## Pt(001)/SiO2(111) (α-cristobalite type)
ML-r2SCAN+rVV10 results
remark: this method failed a lab check
interfacial work of separation: 0.77 J/m^2

## Nb(110)/Pb-terminated tetragonal perovskite-type PbTiO3(100)
ML-r2SCAN+rVV10 results
remark: this method failed a lab check
interfacial work of separation: 1.35 J/m^2

## CuAu(101) on YVO4(110) (zircon structure)
ML-r2SCAN+rVV10 results
remark: this method failed a lab check
interfacial work of separation: 0.61 J/m^2

## Pd(001)/C-terminated tungsten carbide-type MoC(0001)
ML-r2SCAN+rVV10 results
remark: this method failed a lab check
interfacial work of separation: 5.08 J/m^2

## Sb(0001)/antifluorite-type Li2O(110)
ML-r2SCAN+rVV10 results
remark: this method failed a lab check
interfacial work of separation: 0.35 J/m^2

## K(110) on C-ended W2C(110) (ζ-Fe2N structure)
ML-r2SCAN+rVV10 results
remark: this method failed a lab check
interfacial work of separation: 1.22 J/m^2

## La(001)/calcium hexaboride-type LaB6(111)
ML-r2SCAN+rVV10 results
remark: this method failed a lab check
interfacial work of separation: 1.99 J/m^2

## K(110)/ZrO2(210) (polar orthorhombic hafnia type)
ML-r2SCAN+rVV10 results
remark: this method failed a lab check
interfacial work of separation: 0.69 J/m^2

## W(110)/N-terminated ε-Fe2N-type Ta2N(−12−11)
ML-r2SCAN+rVV10 results
remark: this method failed a lab check
interfacial work of separation: 4.41 J/m^2

## Ag(111)/rhenium trioxide-type ReO3(110)
ML-r2SCAN+rVV10 results
remark: this method failed a lab check
interfacial work of separation: 0.69 J/m^2

## Cu3Au(111)/In2O3(110) (bixbyite type)
ML-r2SCAN+rVV10 results
remark: this method failed a lab check
interfacial work of separation: 1.48 J/m^2

## V(110)/scheelite-type LiYF4(112)
ML-r2SCAN+rVV10 results
remark: this method failed a lab check
interfacial work of separation: 0.82 J/m^2

## NiAl(110)/B-type pentoxide-type Ta2O5(111)
ML-r2SCAN+rVV10 results
remark: this method failed a lab check
interfacial work of separation: 0.91 J/m^2

## Zn(0001) on NaF(001) (rock salt structure)
ML-r2SCAN+rVV10 results
remark: this method failed a lab check
interfacial work of separation: 0.31 J/m^2

## W(110) on La2O3(0001) (A-type sesquioxide structure)
ML-r2SCAN+rVV10 results
remark: this method failed a lab check
interfacial work of separation: 1.62 J/m^2

## Ta(110)/rutile-type RuO2(101)
ML-r2SCAN+rVV10 results
remark: this method failed a lab check
interfacial work of separation: 5.32 J/m^2

## Li(110) on CaF2(111) (fluorite structure)
ML-r2SCAN+rVV10 results
remark: this method failed a lab check
interfacial work of separation: 0.41 J/m^2

## CuAu(101)/FeB-type TiSi(001)
ML-r2SCAN+rVV10 results
remark: this method failed a lab check
interfacial work of separation: 2.73 J/m^2

## Ir(111) on LiCl(001) (rock salt structure)
ML-r2SCAN+rVV10 results
remark: this method failed a lab check
interfacial work of separation: 0.47 J/m^2

## Ag(111)/molybdite-type MoO3(100)
ML-r2SCAN+rVV10 results
remark: this method failed a lab check
interfacial work of separation: 0.71 J/m^2

## Ag(001)/Ti-terminated 312 MAX-type Ti3SiC2(0001)
ML-r2SCAN+rVV10 results
remark: this method failed a lab check
interfacial work of separation: 3.20 J/m^2

## CoAl(110) on HfSiO4(101) (zircon structure)
ML-r2SCAN+rVV10 results
remark: this method failed a lab check
interfacial work of separation: 1.36 J/m^2

## TiAl(101)/B-type pentoxide-type Nb2O5(110)
ML-r2SCAN+rVV10 results
remark: this method failed a lab check
interfacial work of separation: 2.11 J/m^2

## Pd(001) on WO3(010) (monoclinic tungsten trioxide structure)
ML-r2SCAN+rVV10 results
remark: this method failed a lab check
interfacial work of separation: 0.70 J/m^2

## Cr(110) on RhSi(001) (FeSi structure)
ML-r2SCAN+rVV10 results
remark: this method failed a lab check
interfacial work of separation: 3.82 J/m^2

## Rh(001)/B-terminated aluminium diboride-type MgB2(0001)
ML-r2SCAN+rVV10 results
remark: this method failed a lab check
interfacial work of separation: 5.72 J/m^2

## TiN(001)/Mg-terminated cubic perovskite-type KMgF3(001)
ML-r2SCAN+rVV10 results
remark: this method failed a lab check
interfacial work of separation: 0.72 J/m^2

## Al3Sc(111)/Hf-terminated orthorhombic perovskite-type SrHfO3(101)
ML-r2SCAN+rVV10 results
remark: this method failed a lab check
interfacial work of separation: 1.35 J/m^2

## NiAl(110) on PdCoO2(01−11) (delafossite structure)
ML-r2SCAN+rVV10 results
remark: this method failed a lab check
interfacial work of separation: 2.60 J/m^2

## Ni(111) on B2O3(01−11) (trigonal boria structure)
ML-r2SCAN+rVV10 results
remark: this method failed a lab check
interfacial work of separation: 0.54 J/m^2

## Tl(0001)/MnP-type NiGe(111)
ML-r2SCAN+rVV10 results
remark: this method failed a lab check
interfacial work of separation: 1.30 J/m^2

## TiN(001) on SnO2-ended BaSnO3(001) (cubic perovskite structure)
ML-r2SCAN+rVV10 results
remark: this method failed a lab check
interfacial work of separation: 2.03 J/m^2